1. CaPt2Bi2 in Fmm2: ML-r²SCAN resistivity times mean free path along worst axis 31.7 ×10⁻¹⁶ Ω m²